Machine-learning estimates, not calculations

We ran surrogate r2SCAN+rVV10 on Fm-3m Co2MnSi(111) on Fm-3m K2PdCl6(111) (remark: this method failed a lab check: work of separation) and found that its ideal work of separation is 1.86 J m-2.

We ran surrogate r2SCAN+rVV10 on Ru5Si3(110) on top of nickel(111) and found that its ideal work of separation is 4.06 J m-2.

We ran surrogate r2SCAN+rVV10 on Y4C5(010) on top of Ta5B6(010) and found that its ideal work of separation is 3.68 J m-2.

When molybdenum disilicide (001) on top of molybdenum(110) is calculated with surrogate r2SCAN+rVV10, the ideal work of separation is 4.63 J m-2.

We ran surrogate r2SCAN+rVV10 on the scandium nitride (001) (rock salt structure)/lithium(110) interface (remark: this method failed its lab check) and found that its ideal work of separation is 1.14 J m-2.

We ran surrogate r2SCAN+rVV10 on chromium antimonide (0001) on top of niobium monoxide (100) and found that its ideal work of separation is 2.81 J m-2.

We ran surrogate r2SCAN+rVV10 on P-31c Ti3O(0001) on R-3m YOF(0001) (remark: this method failed a lab check: work of separation) and found that its ideal work of separation is 1.18 J m-2.

We ran surrogate r2SCAN+rVV10 on ErMg(100) on top of hexagonal silicon nitride (10-10) (remark: this method failed a lab check: work of separation) and found that its ideal work of separation is 3.53 J m-2.

We ran surrogate r2SCAN+rVV10 on CuRhO2(10-11) on top of copper scandium oxide (10-10) and found that its ideal work of separation is 2.06 J m-2.

We ran surrogate r2SCAN+rVV10 on PrPt2(110) on top of OsAl2(101) (remark: this method failed a lab check: work of separation) and found that its ideal work of separation is 3.47 J m-2.

We ran surrogate r2SCAN+rVV10 on diiridium phosphide (111) on top of germanium(100) (remark: this method failed a lab check: work of separation) and found that its ideal work of separation is 2.93 J m-2.

We ran surrogate r2SCAN+rVV10 on arsenic(0001) on top of NbRh3(100) and found that its ideal work of separation is 2.56 J m-2.

We ran surrogate r2SCAN+rVV10 on niobium disilicide (10-10) on top of HoMg(100) and found that its ideal work of separation is 3.22 J m-2.

We ran surrogate r2SCAN+rVV10 on tin(100) on top of Ti3B4(001) and found that its ideal work of separation is 2.82 J m-2.

When P63/mmc ZrNi3(10-10) on Im-3m V(100) is calculated with surrogate r2SCAN+rVV10, the ideal work of separation is 4.59 J m-2.

We ran surrogate r2SCAN+rVV10 on the barium oxide (110) (rock salt structure)/Al3Sc(111) interface (remark: this method failed a lab check: a work of adhesion's change between two substrates) and found that its ideal work of separation is 1.32 J m-2.

We ran surrogate r2SCAN+rVV10 on niobium(100) on top of palladium(100) and found that its ideal work of separation is 4.64 J m-2.

When magnesium(0001) on top of zinc germanium arsenide (100) is calculated with surrogate r2SCAN+rVV10 (remark: this method failed a lab check: work of separation), the ideal work of separation is 1.08 J m-2.

We ran surrogate r2SCAN+rVV10 on tantalum nitride (11-20) [P-6m2] on top of nickel disilicide (111) and found that its ideal work of separation is 3.02 J m-2.

We ran surrogate r2SCAN+rVV10 on yttrium monosilicide (010) on top of BaMg2P2(10-11) (remark: this method failed a lab check: work of separation) and found that its ideal work of separation is 1.19 J m-2.

We ran surrogate r2SCAN+rVV10 on hafnium pentatelluride (010) on top of AuSn4(001) and found that its ideal work of separation is 0.34 J m-2.

We ran surrogate r2SCAN+rVV10 on MgCu2(110) on top of lithium(110) and found that its ideal work of separation is 2.07 J m-2.

When P6/mmm HfB2(11-20) on P6/mmm YSi2(10-10) is calculated with surrogate r2SCAN+rVV10, the ideal work of separation is 2.86 J m-2.

We ran surrogate r2SCAN+rVV10 on the hafnium oxide (210) (polar orthorhombic hafnia structure)/zinc(0001) interface (remark: this method failed a lab check: a work of adhesion's change between two substrates) and found that its ideal work of separation is 0.83 J m-2.

When Pm-3n Nb3Pt(111) on Pm-3n Mo3Ge(111) is calculated with surrogate r2SCAN+rVV10, the ideal work of separation is 5.37 J m-2.

We ran surrogate r2SCAN+rVV10 on scandium dodecaboride (111) on top of KNdTe2(0001) (remark: this method failed a lab check: work of separation) and found that its ideal work of separation is 0.64 J m-2.

We ran surrogate r2SCAN+rVV10 on the dinickel boride (112) (CuAl2 structure)/titanium nitride (001) interface (remark: this method has passed no lab check, and failed one on pairs that react) and found that its ideal work of separation is 2.44 J m-2.

When Pt3Si(10-1) on top of HfGeTe4(010) is calculated with surrogate r2SCAN+rVV10 (remark: this method failed a lab check: work of separation), the ideal work of separation is 0.77 J m-2.

We ran surrogate r2SCAN+rVV10 on YCu5(0001) on top of selenium dioxide (100) (remark: this method failed a lab check: work of separation) and found that its ideal work of separation is 2.7 J m-2.

We ran surrogate r2SCAN+rVV10 on P21/c Co2Al9(001) on P4/nmm ThOSe(001) (remark: this method failed a lab check: work of separation) and found that its ideal work of separation is 0.8 J m-2.

When the TiAl-terminated Ti3AlN(001) (antiperovskite structure)/copper(111) interface is calculated with surrogate r2SCAN+rVV10 (remark: this method has passed no lab check, and failed one on pairs that react), the ideal work of separation is 3.1 J m-2.

When Hf2Te(001) on top of AuSn(0001) is calculated with surrogate r2SCAN+rVV10, the ideal work of separation is 1.43 J m-2.